Bi3SbAs2S9 (Pnma), Bi migration by the vacancy mechanism, charge: 3, path: the easiest | ML-r²SCAN+rVV10 on a learned potential's paths | diffusion barrier: 1.19 eV